Surrogate-model predictions

[ML-estimated HSE06] wurtzite GaN, complex of a carbon atom occupying a gallium site and a Si_N substitution: binding energy associated with C_Ga(+1) + Si_N(+3) → C_Ga–Si_N(+4) = 2.58 eV
[ML-estimated HSE06] wurtzite AlN, Hf_Al-Sn_Al pair: binding energy (positive if they attract) (Hf_Al(+1) + Sn_Al(-1) → Hf_Al–Sn_Al(0)) = 1.15 eV
[estimated HSE06] ZB GaAs, Na_Ga-Li_i pair: binding energy of the 0 complex = 0.6 eV
[ML-estimated HSE06] θ-Al2O3 in C2/m, N_O substitution beside a Fe_Al substitution: binding energy of the neutral pair = 0.6 eV
[ML-estimated HSE06] bixbyite In2O3, nearest-neighbour configuration of F substituting for O and interstitial O: binding energy of the complex formed via F_O(+1) + O_i(-2) → F_O–O_i(-1) = 1.88 eV
[ML-predicted HSE06] SiGe, ordered as zinc blende (the real alloy is random), Cu_Ge-P_Ge pair: stabilization energy of the pair in Cu_Ge(-1) + P_Ge(+1) → Cu_Ge–P_Ge(0) = 0.54 eV
[ML-estimated HSE06] diamond (C), Be_C-Be_C pair: binding energy with pair and constituents neutral = 4.23 eV
[ML-predicted HSE06] β-Si3N4, Mg on the Si site beside substitutional La on the Si sublattice: binding energy (attraction positive) for La_Si(-1) + Mg_Si(-2) → La_Si–Mg_Si(-3) = -1.05 eV